Surrogate-model predictions

With ML-predicted HSE06, we obtain for a vacancy of O next to interstitial Be in bixbyite Sc2O3 a stabilization energy of the pair in v_O(0) + Be_i(+2) → v_O–Be_i(+2) of 1.31 eV.

Calculations on the In_Zr-Zn_Zr pair in monoclinic ZrO2 with ML-HSE06 yield a neutral-state association energy of 0.99 eV.

Calculations on a complex of Li occupying one Sn site and Br at a site normally held by O at nearest-neighbour separation in rutile SnO2 [P42/mnm] with estimated HSE06 yield a binding energy (attraction positive) for Br_O(+1) + Li_Sn(-1) → Br_O–Li_Sn(0) of 2.94 eV.

Calculations on substitutional As on the Si sublattice paired with a Li atom at an interstitial site in 4H-SiC with ML-estimated HSE06 (remark: shallow levels aren't counted) yield a position of the +2/0 level above the VBM of 2.41 eV.